| compound | symmetry | system | theory | IP [eV] |
|---|---|---|---|---|
| Gd₂SnO₅ | C2/c | (201̄) facet, from the bulk band edges | ML-DFT (r2SCAN) | 6.36 |